Surrogate-model predictions

With surrogate HSE06, we obtain for Si on Hf's site next to W on Si's site in HfSiO4 in I41/amd (remark: shallow levels aren't counted) a E_C − ε(0/-1) of 2.39 eV. With ML-estimated HSE06, we obtain for substitutional O on the S site as a nearest neighbour of substitutional Cu on the Mo site in 2H-MoS2 in P63/mmc (remark: shallow levels aren't counted) a 0/-1 transition level relative to the CBM (downward) of 1.23 eV. With ML-HSE06, we obtain for the 1NN complex of one F atom in place of a host As atom with one Nb atom in place of a host Ga atom in zinc-blende GaAs (remark: shallow levels aren't counted) a transition level below conduction band (0/-2) of 0.06 eV. Calculations on As on the Al site paired with Si in place of one Al atom in α-Al2O3 with ML-estimated HSE06 (remark: shallow levels aren't counted) yield a +1/-1 transition level relative to the CBM (downward) of 2.58 eV. Calculations on a carbon atom occupying a sulfur site next to a hydrogen interstitial in zinc-blende ZnS with estimated HSE06 (remark: shallow levels aren't counted) yield a CBM-referenced depth of ε(0/-1) of 2.56 eV. Calculations on a complex of In at a site normally held by Hf and K at an interstitial site at nearest-neighbour separation in HfO2 in Pca21 with ML-HSE06 (remark: shallow levels aren't counted) yield an energy of the +1/0 transition below the conduction band bottom of 5.63 eV. Calculations on the Fe_Zn-N_i pair in wurtzite ZnO in P63mc with ML-estimated HSE06 (remark: shallow levels aren't counted) yield a +2/+1 transition level relative to the CBM (downward) of 2.33 eV. Calculations on a complex of Zn occupying one Hf site and Ta substituting for Hf at nearest-neighbour separation in HfZrO4 in Pc (an ordered alloy) with estimated HSE06 (remark: shallow levels aren't counted) yield a +3/+2 transition level relative to the CBM (downward) of 5.3 eV. Calculations on Ge on Ti's site next to a vacancy of Ti in anatase TiO2 with ML-predicted HSE06 (remark: shallow levels aren't counted) yield a 0/-4 thermodynamic level below the CBM of 1.77 eV. With surrogate HSE06, we obtain for one Te atom in place of a host N atom as a nearest neighbour of the In_Ga substitutional defect in hexagonal GaN (remark: shallow levels aren't counted) a E_C − ε(+2/+1) of 2.95 eV.